Surrogate-model predictions

R-3c LaCuO3(01-12) on P63/mmc Os(10-11) was studied in estimated r2SCAN+rVV10, where its separation work equals 4.5 J/m². Within estimated r2SCAN+rVV10, cubic VH2(111) with a tetragonal Sn(101) overlayer is found to have a separation work of 1.15 J/m². orthorhombic YGe3(001) with a fcc Pb(111) overlayer was studied in estimated r2SCAN+rVV10, where its separation work equals 1.15 J/m². Im-3m Li(110) on P63/mmc NbSe2(0001) was studied in estimated r2SCAN+rVV10, where its separation work equals 2.2 J/m². Within estimated r2SCAN+rVV10, cubic BaSe(100) with a cubic LaMg(110) overlayer (remark: this method failed a lab check: work of separation) is found to have a separation work of 0.63 J/m². Within estimated r2SCAN+rVV10, Li(110) on a Pb-terminated PbTiO3(100) substrate (remark: this method failed a lab check: a work of adhesion's change between two substrates) is found to have an ideal work of separation (W_sep) of 1 J/m². Fm-3m HfN(100) on Ia-3 AgSbF6(100) was studied in estimated r2SCAN+rVV10 (remark: this method failed a lab check: work of separation), where its separation work equals 4.37 J/m². Within estimated r2SCAN+rVV10, Ag(111) on a CoSi(001) substrate (remark: this method has passed no lab check, and failed one on pairs that react) is found to have an ideal work of separation (W_sep) of 2.2 J/m².